Estimates from a network trained on simulations for materials that may not exist (not calculations):

When YCo2CuGa4 (#166) is calculated with ML-r²SCAN, the estimated energy band gap is 0.00 eV.

We ran ML-r²SCAN on Tb6FeTe2 (#189) (remark: 4f levels left out) and found that its estimated energy band gap is 0.00 eV.

We ran ML-r2SCAN+rVV10 on single-layer Bi2Te3/In(001) and found that its energy per unit area to separate the interface into unrelaxed slabs is 0.42 J m⁻².

We ran ML-r2SCAN+rVV10 on Li2YSb4O12F (#148) and found that its estimated energy band gap is 3.04 eV.

We ran ML-GW (G₀W₀@r2SCAN) on Be3Al7Ag2B7O25 (#3) and found that its estimated energy band gap is 6.20 eV.

When Nb3Hf on amorphous ZrO2 with 7 O/nm² between them is calculated with ML-r²SCAN (remark: a learned potential made the glass), the work per unit area to separate the interface without relaxation is 3.17 J m⁻².

We ran ML-r2SCAN+rVV10 on amorphous Si46Hf45Al9 oxide (remark: a learned potential made the glass) and found that its volumetric mass density is 5.38 g cm⁻³.

We ran ML-HSE06 + SOC on the ZnxCd1−xSe (x = 0.3125)/InxAl1−xAs (x = 0.375) heterojunction (substrate: GaSb(001)) (remark: this method failed a lab check) and found that its conduction band offset (In0.375Al0.625As relative to Zn0.3125Cd0.6875Se) is 0.44 eV.

When the GaAs/Si1−xGex (x = 0.625) heterojunction (substrate: Ge(001)) is calculated with ML-HSE06 + SOC (remark: this method failed a lab check), the valence band offset (GaAs relative to Si0.375Ge0.625) is -0.29 eV.

When an orthorhombic ScAlO3(001)/SiC(110) [F-43m] stack is calculated with ML-r2SCAN+rVV10 with HSE06 band edges, the valence band offset (ScAlO3 relative to SiC) is -2.77 eV.

When a neutral Rh vacancy in Nb3Rh2Au (P4/mmm) (Rh-rich) is calculated with ML-r²SCAN, the E_f is 2.90 eV.

When the (11-20) surface of NaCu3Zr2O6 (P63/mcm) is calculated with ML-r²SCAN, the surface formation energy is 0.89 J m⁻².

We ran ML-r2SCAN+rVV10 on LuYTe3 (#5) (temperature: 300) and found that its r2SCAN-BTE orientationally averaged lattice thermal conductivity at room temperature in the isotopically pure limit is 2.54 W m-1 K-1.

We ran ML-r²SCAN on Mg4GeP4 (#218) and found that its bulk modulus K is 64 GPa.

We ran ML-r2SCAN+rVV10 on single-layer MoS2/Pd(110) and found that its energy per unit area to separate the interface into unrelaxed slabs is 1.66 J m⁻².

We ran ML-r2SCAN+rVV10 on Zn3As2O8 (#14) and found that its shear elastic modulus is 30.2 GPa.